Machine-learning estimates, not calculations

Within estimated r2SCAN+rVV10, a cubic Ni₃Si(111)/cubic Na(110) junction is found to have a work of separation per unit area of 1.54 J m-2.

a tetragonal Fe₂B(001)/cubic Ni₃Si(100) junction was studied in estimated r2SCAN+rVV10, where its work of separation per unit area equals 6.23 J m-2.

a cubic RhSi(100)/hexagonal VB₂(101̄2) junction was studied in estimated r2SCAN+rVV10, where its work of separation per unit area equals 3.3 J m-2.

a rhombohedral Ni₃C(101̄4)/cubic AgI(110) junction was studied in estimated r2SCAN+rVV10 (remark: this method failed a lab check: work of separation), where its work of separation per unit area equals 1.74 J m-2.